Approximate values from a learned model for possibly hypothetical materials.

In(110) [I4/mmm] deposited on FeSi(100) [P213]
functional: ML-r2SCAN+rVV10
remark: this method failed a lab check
work of separation: 2.23 J/m^2

SmAg2Zn3 (space group P6/mmm, no. 191)
functional: ML-r2SCAN
room-temperature resistivity: 21.6 μΩ cm